* Cd impurity in Al at T = 400 K: ML-r²SCAN ΔG$_{seg}$ at grain boundaries -0.40 eV